Throughout this document, values are a machine-learned model's estimates of what the named functional would produce, not calculations or measurements. Some random noise has been added.

The ML-predicted r2SCAN prediction for the best-site segregation energy of a single vanadium interstitial where Hf5Ge3 meets Si(110) (remark: an idealized interface) is -2.7 eV.
For a pair of adjacent defects in GaSb comprising substitutional As on the Sb site and Fe at an interstitial site, we find the ML-predicted HSE06 binding energy (energy released when two neutral defects form a neutral pair) to be 0.0 eV.
Entry for Cu(111)/orthorhombic perovskite-type NaTaO3(010) with 12.3 atoms/nm² of F between film and substrate (remark: this method failed a lab check: a work of adhesion's change between two substrates): ML-predicted r2SCAN+rVV10 relaxed interfacial work of separation = about 0.82 J/m².
Property: pairing energy (isolated neutral defects minus neutral pair, positive if bound); system: hexagonal La2O3 containing an interstitial Zr atom and one Ti atom in an interstitial position as nearest neighbours; ML-predicted HSE06 value: 0.32 eV.
